These calculated values have been blurred a little, so none is exact

Task: estimate the approximate HSE06 result for a defect pair of substitutional Mg on the Si site and substitutional vanadium on the Si site in 4H-SiC (P6<sub>3</sub>mc, no. 186).
Answer: E(0/+) - E<sub>VBM</sub> 0.15 eV

Q: What does approximate HSE06 give for the (N<sub>O</sub> + N<sub>O</sub>) complex in α-Al<sub>2</sub>O<sub>3</sub> (remark: N_O–N_O(+4) may not be converged; the host may rearrange around N_O–N_O(+3); the host may rearrange around N_O–N_O(+4))?
A: The E(3+/4+) - E<sub>VBM</sub> is 0.86 eV.

Task: estimate the approximate HSE06 result for the (La<sub>Zr</sub> + Si<sub>Hf</sub>) complex in ordered Hf<sub>0.5</sub>Zr<sub>0.5</sub>O<sub>2</sub> (Pc, no. 7) (an ordered alloy) (remark: the host may rearrange around La_Zr–Si_Hf(+1)).
Answer: E(0/+) - E<sub>VBM</sub> 0.84 eV

Q: What does approximate HSE06 give for the (C<sub>N</sub> + Ca<sub>Al</sub>) complex in AlN (remark: C_N–Ca_Al(+4) may not be converged)?
A: The E(0/4+) - E<sub>VBM</sub> is 1.66 eV.

Q: What does approximate HSE06 give for the (In<sub>Hf</sub> + Ta<sub>Hf</sub>) complex in baddeleyite-type HfO<sub>2</sub>?
A: The acceptor ionization energy (-/0) is 4.28 eV.

Q: What does approximate HSE06 give for the (N<sub>O</sub> + N<sub>O</sub>) complex in bixbyite Y<sub>2</sub>O<sub>3</sub>?
A: The E(2+/3+) - E<sub>VBM</sub> is 1.99 eV.

Q: What does approximate HSE06 give for a vacancy of Si next to interstitial O in diamond cubic Si (Fd-3m)?
A: The acceptor ionization energy (-/0) is 1.2 eV.

Task: estimate the approximate HSE06 result for F on O's site next to Li on Ga's site in beta-Ga2O3 (C2/m).
Answer: E(+/2+) - E<sub>VBM</sub> 0.62 eV

Task: estimate the approximate HSE06 result for the (Ge<sub>Si</sub> + Sn<sub>Si</sub>) complex in α-quartz SiO<sub>2</sub> (P3<sub>2</sub>21, no. 154).
Answer: acceptor ionization energy (-/0) 6.48 eV

Q: What does approximate HSE06 give for the (O<sub>P</sub> + O<sub>P</sub>) complex in GaP (remark: the host may rearrange around O_P–O_P(0))?
A: The E(0/2+) - E<sub>VBM</sub> is 1.06 eV.

Q: What does approximate HSE06 give for the (C<sub>O</sub> + Mo<sub>In</sub>) complex in bixbyite In<sub>2</sub>O<sub>3</sub> (remark: a level of C_O–Mo_In may be missing)?
A: The E(+/3+) - E<sub>VBM</sub> is 1.83 eV.

Task: estimate the approximate HSE06 result for the (C<sub>Ga</sub> + F<sub>N</sub>) complex in GaN (remark: the host may rearrange around C_Ga–F_N(-1); at or just beyond a band edge in HSE06).
Answer: acceptor ionization energy (-/0) 3.1 eV

Task: estimate the approximate HSE06 result for Ga on Zr's site next to Ti on Zr's site in monoclinic ZrO2 (P21/c) (remark: the host may rearrange around Ga_Zr–Ti_Zr(+1); the host may rearrange around Ga_Zr–Ti_Zr(+2)).
Answer: E(+/2+) - E<sub>VBM</sub> -0.09 eV

Task: estimate the approximate HSE06 result for the (Si<sub>B</sub> + V<sub>B</sub>) complex in zinc-blende BAs.
Answer: E(0/+) - E<sub>VBM</sub> -0.07 eV

Q: What does approximate HSE06 give for the (V<sub>Te</sub> + V<sub>Te</sub>) complex in CdTe?
A: The E(0/2+) - E<sub>VBM</sub> is 1.05 eV.

Task: estimate the approximate HSE06 result for the (Na<sub>Mg</sub> + Ti<sub>Mg</sub>) complex in MgO.
Answer: acceptor ionization energy (-/0) 5.33 eV